Output of a DFT surrogate (not first-principles results).

ML-r²SCAN run on Fe₃W on top of ZrO₂ (remark: a learned potential made the glass; this method failed a lab check) finished: eWF = 4.24 eV
ML-r²SCAN run on Be₃Sc on top of HfSiO₄ (remark: a learned potential made the glass; this method failed a lab check) finished: eWF = 3.72 eV
ML-r²SCAN run on CuSi on top of SiO₂ (remark: a learned potential made the glass; this method failed a lab check) finished: eWF = 4.26 eV
ML-r²SCAN run on largely disordered Ni₃Hf on top of ZrO₂ (remark: a learned potential made the glass; this method failed a lab check) finished: eWF = 3.82 eV
ML-r²SCAN run on Ru3Co on amorphous HfSiO4 (remark: a learned potential made the glass; this method failed a lab check) finished: eWF = 4.65 eV
ML-r²SCAN run on W₃Bi on top of HfSiO₄ (remark: a learned potential made the glass; this method failed a lab check) finished: eWF = 4.37 eV
ML-r²SCAN run on Ti₃Sr on top of HfO₂, with 2 interfacial O atoms per nm² (remark: a learned potential made the glass; this method failed a lab check) finished: eWF = 3.29 eV
ML-r²SCAN run on Sc₃Mo on top of HfSiO₄ (remark: a learned potential made the glass; this method failed a lab check) finished: eWF = 3.72 eV
ML-r²SCAN run on Zn3Fe on amorphous SiO2 (remark: a learned potential made the glass; this method failed a lab check) finished: eWF = 3.94 eV
ML-r²SCAN run on crystalline HfAgC2 on amorphous Al2O3 (remark: a learned potential made the glass; this method failed a lab check) finished: eWF = 4.04 eV
ML-r²SCAN run on GaSi on top of HfO₂, with 7 interfacial O atoms per nm² (remark: a learned potential made the glass; this method failed a lab check) finished: eWF = 4.03 eV
ML-r²SCAN run on PdTa on top of ZrO₂ (remark: a learned potential made the glass; this method failed a lab check) finished: eWF = 4.10 eV
ML-r²SCAN run on ScRh on top of HfO₂ (remark: a learned potential made the glass; this method failed a lab check) finished: eWF = 3.63 eV
ML-r²SCAN run on crystalline NbZrC₂ on top of Al₂O₃ (remark: a learned potential made the glass; this method failed a lab check) finished: eWF = 3.92 eV
ML-r²SCAN run on Hf₃Sb on top of Al₂O₃ (remark: a learned potential made the glass; this method failed a lab check) finished: eWF = 3.73 eV
ML-r²SCAN run on crystalline HfTaN2 on amorphous HfSiO4 (remark: a learned potential made the glass; this method failed a lab check) finished: eWF = 4.67 eV
ML-r²SCAN run on crystalline Mo₃TiN₄ on top of Al₂O₃ (remark: a learned potential made the glass; this method failed a lab check) finished: eWF = 3.62 eV
ML-r²SCAN run on SbW on amorphous ZrO2 (remark: a learned potential made the glass; this method failed a lab check) finished: eWF = 4.50 eV
ML-r²SCAN run on Hf3Ti on amorphous Al2O3 (remark: a learned potential made the glass; this method failed a lab check) finished: eWF = 3.67 eV
ML-r²SCAN run on crystalline Hf3NbC4 on amorphous HfSiO4 with 4.5 O/nm² between them (remark: a learned potential made the glass; this method failed a lab check) finished: eWF = 3.92 eV
ML-r²SCAN run on crystalline Hf₃NbN₄ on top of Al₂O₃ (remark: a learned potential made the glass; this method failed a lab check) finished: eWF = 4.99 eV
ML-r²SCAN run on crystalline Mo₃HfN₄ on top of HfSiO₄ (remark: a learned potential made the glass; this method failed a lab check) finished: eWF = 3.96 eV
ML-r²SCAN run on largely disordered Zr₃Ni on top of Al₂O₃ (remark: a learned potential made the glass; this method failed a lab check) finished: eWF = 3.60 eV
ML-r²SCAN run on Nb₃Pt on top of HfO₂, with 4.5 interfacial O atoms per nm² (remark: a learned potential made the glass; this method failed a lab check) finished: eWF = 4.10 eV